Machine-learning estimates, not calculations

When B on Hf's site next to Si on O's site in monoclinic HfO2 (P21/c) is calculated with estimated HSE06, the binding energy E_b for B_{Hf}′ + Si_{O}′ ⇌ (B_{Hf}-Si_{O})′′ (positive means attraction) is 2.13 eV.